## C₁₀H₁₆B₂Cl₆P₂ (Cmc2₁)
ML-r2SCAN and r2SCAN+rVV10 results
clamped-ion dielectric permittivity ε(∞): 2.68

## HfFe4Al8 (I4/mmm)
ML-DFT-r2SCAN results
bare plasma frequency ωpl: 3.76 eV

## β-Ga₂O₃/β-(AlₓGa₁₋ₓ)₂O₃ (x = 0.75) heterojunction, strained to β-Ga₂O₃ (001)
an ML model of a dielectric-dependent hybrid + spin-orbit coupling results
remark: this method failed a lab check
valence band lineup (first layer measured from the second layer): 0.28 eV

## CrCo₂Li₃O₆ (C2/m)
ML-r2SCAN+U results
hole mass: 7.3 mₑ

## AgNbO3/K0.5Ag0.5NbO3 on Sr0.5Pb0.5Sn0.5Ti0.5O3(001)
an ML model of a dielectric-dependent hybrid + spin-orbit coupling results
remark: this method failed a lab check
conduction band lineup (second layer measured from the first layer): 0.05 eV

## Al0.5Ga0.5As/Al0.6875Ga0.3125P on GaAs0.1875P0.8125(110)
ML-HSE06 + spin-orbit coupling results
remark: this method failed a lab check
conduction band lineup (second layer measured from the first layer): -0.06 eV

## Bi5Zr2O12 (C2/m)
ML-DFT-r2SCAN results
bare plasma frequency ωpl: 0.89 eV

## P63/mmc Hf(10-11) on Pm-3n Mo3Ga(110)
ML-r2SCAN+rVV10 results
remark: this method failed a lab check
interfacial work of separation: 5.04 J m⁻²

## SnBi₂SrO₆ (R3)
ML-DFT-HSE06 results
static k value: 30.1

## Hf₂Au/β-Ga₂O₃ (001) Schottky contact
ML-DFT-r2SCAN results
interfacial energy per unit area (γ_int): -3.55 J m⁻²

## SnGaZrCa₂N₅ (R-3m)
ML-r2SCAN+rVV10 results
shear modulus: 110 GPa

## Na₃Se (C2/m)
ML-DFT-r2SCAN results
estimated electronic band gap: 0.00 eV

## Cu₂AgGeP₄Pd₁₈ (P31m)
ML-DFT-r2SCAN results
shear modulus: 41.1 GPa

## KNbO₃/AgSbO₃ heterojunction, strained to SrTiO₃ (001)
an ML model of a dielectric-dependent hybrid + spin-orbit coupling results
remark: this method failed a lab check
valence band lineup (first layer measured from the second layer): -0.66 eV

## AuNi₆Ga₂In₁₀CaK₂ (I4/mmm)
ML-DFT-HSE06 results
estimated electronic band gap: 0.00 eV

## melt-quenched amorphous In₀.₃₂Hf₀.₂₈Zn₀.₂₈Sn₀.₁₂O₁.₅₆
ML-r2SCAN+rVV10 results
remark: a learned potential made the glass
formation energy E_f: -2.34 eV/atom

## YIn₃/CdZnTe₂ (001) Schottky contact
ML-r2SCAN with HSE06 band edges results
remark: this method failed a lab check
electron Schottky barrier: 0.26 eV

## Ir₅Mn₂PB₂ (P4/mbm), (100) slab
ML-DFT-r2SCAN results
work function: 4.85 eV

## melt-quenched amorphous Hf₀.₇Si₀.₂₇Ba₀.₀₃O₁.₉₇
ML-r2SCAN with HSE06's shift results
remark: a learned potential made the glass; this method failed a lab check
estimated Tauc bandgap Eg: 5.73 eV

## Na₂Ge₃P₃ (C2/m)
ML-r2SCANh results
static k value: 12.3

## melt-quenched amorphous Al₀.₄₅Y₀.₂₆Ta₀.₁₆Si₀.₁₃O₁.₇₂₅
ML-DFT-r2SCAN results
remark: a learned potential made the glass
energy of formation: -3.26 eV/atom

## AuBiS₂ (C2/c)
ML-DFT-r2SCAN results
hole mass: 0.71 mₑ

## LiNaF₂ (R-3m)
ML-DFT-HSE06 results
estimated electronic band gap: 9.74 eV

## Ni₃Pt/a-Al₂O₃
ML-DFT-r2SCAN results
remark: a learned potential made the glass
unrelaxed work of adhesion: 1.54 J m⁻²

## CsZnScSe2S (P1)
ML-DFT-r2SCAN results
bulk modulus: 27.3 GPa

## CuCaCl₄ (Pm)
ML-DFT-HSE06 results
clamped-ion dielectric permittivity ε(∞): 3.18

## GaMgON (Pca2₁), Li_Mg
ML-DD-RSH-CAM results
remark: further charges may be stable
acceptor ionization energy (0/−): 2.03 eV

## 1L SnO/1T-TaS₂ interface
ML-r2SCAN+rVV10 with HSE06 band edges results
remark: this method failed a lab check
electron Schottky barrier: 2.81 eV

## SrZrₓSn₁₋ₓO₃ (x = 0.25)/SrHfO₃ heterojunction, strained to KNbO₃ (001)
an ML model of a dielectric-dependent hybrid + spin-orbit coupling results
remark: this method failed a lab check
valence band lineup (first layer measured from the second layer): -0.20 eV

## Sr2CuF8 (P-1)
ML-DFT-r2SCAN results
hole mass: 9.1 mₑ

## Na5GeAs3 (P21/c)
ML-DFT-r2SCAN results
hole mass: 1.20 mₑ

## 1L MoSe₂/PtTe₂ interface
ML-r2SCAN+rVV10 results
rigid work of separation: 0.28 J m⁻²